Values estimated by a neural network for materials that may not exist

Calculations on F-43m CdTe(111)B on P63mc CdS(10-10) with ML-r2SCAN+rVV10 (remark: this method failed a lab check) yield an ideal work of separation (W_sep) of 0.6 J/m².